Machine-learning estimates, not calculations

Pm-3m TmAu(111)/Pm-3m ThRh3(111) | ML-estimated r2SCAN+rVV10 | work of separation 3.07 J/m2
P63/mmc BaAgSb(10-10)/P-3m1 SrMg2N2(10-11) | ML-estimated r2SCAN+rVV10 | work of separation 0.56 J/m2
Pnma Sb2S3(100)/Fm-3m CdF2(110) | ML-estimated r2SCAN+rVV10 | work of separation 0.47 J/m2
P63/mmc Be(0001)/Fm-3m GeTe(110) | ML-estimated r2SCAN+rVV10 (remark: this method failed a lab check: work of separation) | work of separation 0.75 J/m2
P63/mmc Mg(0001)/Fm-3m Na2Se(111) | ML-estimated r2SCAN+rVV10 (remark: this method failed a lab check: work of separation) | work of separation 0.29 J/m2
P63/mmc Ta2GaC(0001)/F-43m GaAs(111)A | ML-estimated r2SCAN+rVV10 (remark: this method failed a lab check: work of separation) | work of separation 2.82 J/m2
I4/mmm TaNi2(110) on P63/mmc V2AlC(0001) | ML-estimated r2SCAN+rVV10 | work of separation 5.14 J/m2
P63/mmc Ti(10-11)/Pm-3m YPd3(110) | ML-estimated r2SCAN+rVV10 | work of separation 4.46 J/m2